Estimates for ideal, clean interfaces

1. tetragonal ZrSiS (001) with a cubic YPd3 (100) overlayer: estimated r2SCAN+rVV10 work of separation 1.7 J/m²
2. β-Mo2N (100) with a tetragonal Mo2B (211) overlayer: estimated r2SCAN+rVV10 work of separation 4.2 J/m²
3. trigonal SrGeTeO6 (0001) with an orthorhombic SrSn (010) overlayer: estimated r2SCAN+rVV10 (remark: this method failed a lab check: work of separation) work of separation 1.2 J/m²
4. monoclinic MgWO4 (110) with a tetragonal AgLaOS (102) overlayer: estimated r2SCAN+rVV10 work of separation 0.8 J/m²
5. fcc Au (110) with a bcc Mo (100) overlayer: estimated r2SCAN+rVV10 work of separation 3.6 J/m²
6. P63/mcm Hf5Si3(0001) on Cmc21 Cs2S3(110): estimated r2SCAN+rVV10 (remark: this method failed a lab check: work of separation) work of separation 1.6 J/m²
7. orthorhombic BaSiN2 (010) with an orthorhombic Sb2S3 (100) overlayer: estimated r2SCAN+rVV10 work of separation 0.5 J/m²
8. Pa-3 MgTe2(100) on P21/c TaON(100): estimated r2SCAN+rVV10 work of separation 1.1 J/m²
9. tetragonal Ti4O5 (101) with a fcc Co (100) overlayer: estimated r2SCAN+rVV10 work of separation 4 J/m²
10. trigonal GaAsO4 (01-12) with a MAX-phase Ti2GaN (0001) overlayer: estimated r2SCAN+rVV10 (remark: this method failed a lab check: work of separation) work of separation 5.1 J/m²
11. tetragonal TiAl3 (001) with a CsCl-type NdCd (100) overlayer: estimated r2SCAN+rVV10 work of separation 3.1 J/m²
12. orthorhombic Ca2SiO4 (010) with a β-Mo2N (101) overlayer: estimated r2SCAN+rVV10 (remark: this method failed a lab check: work of separation) work of separation 1.8 J/m²
13. tetragonal NbAs (001) with a fcc Pd (111) overlayer: estimated r2SCAN+rVV10 work of separation 5.1 J/m²
14. P63/mmc Nb2AlC(0001) on Fm-3m Ir(100): estimated r2SCAN+rVV10 work of separation 7.1 J/m²
15. trigonal HfS2 (0001) with a fcc Ag (100) overlayer: estimated r2SCAN+rVV10 (remark: this method failed a lab check: work of separation) work of separation 0.8 J/m²
16. Rh (001)/Ti-terminated Ti2SC (0001) stack: estimated r2SCAN+rVV10 (remark: this method has passed no lab check, and failed one on pairs that react) work of separation 6.2 J/m²
17. NiAl (110)/diamond-structured C (110) stack: estimated r2SCAN+rVV10 (remark: this method failed its lab check) work of separation 3.7 J/m²
18. cubic GaSb (111)A with a cubic LaNi2 (111) overlayer: estimated r2SCAN+rVV10 (remark: this method failed a lab check: work of separation) work of separation 2.4 J/m²
19. hexagonal Ho (0001) with a tetragonal Ni2B (211) overlayer: estimated r2SCAN+rVV10 work of separation 4.1 J/m²
20. cubic Ir3Ge7 (100) with a cubic La (100) overlayer: estimated r2SCAN+rVV10 work of separation 3 J/m²
21. I41md NbP(101) on P3121 BiPO4(0001): estimated r2SCAN+rVV10 (remark: this method failed a lab check: work of separation) work of separation 1.2 J/m²
22. Im-3m W(110) on Fm-3m SnTe(100): estimated r2SCAN+rVV10 (remark: this method failed a lab check: work of separation) work of separation 2.4 J/m²
23. fcc Co (111) with a rhombohedral Pt2Te3 (0001) overlayer: estimated r2SCAN+rVV10 work of separation 1.5 J/m²
24. Pm-3m HfRu(111) on Cmcm YGe3(001): estimated r2SCAN+rVV10 work of separation 3.6 J/m²
25. trigonal BaZnO2 (10-12) with a cubic YB6 (110) overlayer: estimated r2SCAN+rVV10 (remark: this method failed a lab check: work of separation) work of separation 2.1 J/m²
26. R-3m CaCN2(01-12) on R-3c NdAlO3(10-14): estimated r2SCAN+rVV10 work of separation 1.2 J/m²
27. cubic BaS (100) with a tetragonal LaCuOS (001) overlayer: estimated r2SCAN+rVV10 work of separation 1 J/m²
28. P63/mmc Ti2GaN(10-11) on R-3m MgCN2(11-20): estimated r2SCAN+rVV10 (remark: this method failed a lab check: work of separation) work of separation 1.1 J/m²
29. rhombohedral KLaO2 (0001) with a cubic PbTe (110) overlayer: estimated r2SCAN+rVV10 work of separation 0.3 J/m²
30. Nb (110)/TaSi2 (10−11) stack: estimated r2SCAN+rVV10 (remark: this method has passed no lab check, and failed one on pairs that react) work of separation 4 J/m²
31. P63/mmc Zn(0001) on Pnma PtGe(011): estimated r2SCAN+rVV10 work of separation 1.5 J/m²
32. orthorhombic PdSi (111) with a NiAs-type RhTe (10-11) overlayer: estimated r2SCAN+rVV10 work of separation 2.7 J/m²